Machine-learning estimates, not calculations

film of bcc molybdenum(110) on tetragonal CuAu(101) / ML-estimated r2SCAN+rVV10 / work of separation: 3.61 J/m²
film of cubic Ba3SnO(110) on cubic TmMg(110) / ML-estimated r2SCAN+rVV10 / work of separation: 0.97 J/m²